ML-HSE06+SOC predicts that the junction between AlAs<sub>1−x</sub>P<sub>x</sub> (x = 0.3125) and AlAs<sub>1−x</sub>P<sub>x</sub> (x = 0.875), strained to GaP (001) has an estimated energy gap of AlAs<sub>0.125</sub>P<sub>0.875</sub> of 2.08 eV.

ML-HSE06+SOC predicts that In0.4375Al0.25Ga0.3125As0.375P0.625/GaAs0.875Sb0.125 on GaAs(001) has an estimated energy gap of GaAs<sub>0.875</sub>Sb<sub>0.125</sub> of 1.05 eV.

ML-HSE06+SOC gives the junction between AlSb and In<sub>x</sub>Ga<sub>1−x</sub>Sb (x = 0.25), strained to InP (001) an estimated energy gap of In<sub>0.25</sub>Ga<sub>0.75</sub>Sb of 0.428 eV.

ML-HSE06+SOC gives the junction between In<sub>0.625</sub>Al<sub>0.1875</sub>Ga<sub>0.1875</sub>As and GaAs<sub>1−x</sub>Sb<sub>x</sub> (x = 0.3125), strained to GaAs (001) an estimated energy gap of GaAs<sub>0.6875</sub>Sb<sub>0.3125</sub> of 0.89 eV.